According to ML-r²SCAN+rVV10 with HSE06 band edges, R-3m HgIn(01-12) on Pnma Ca2SiO4(010) (remark: this method failed a lab check) has a Schottky barrier height for holes of 3.76 eV.

At the ML-HSE06 level, MgNiP [Pmc21] shows a predicted SOC-corrected band gap of 0.04 eV.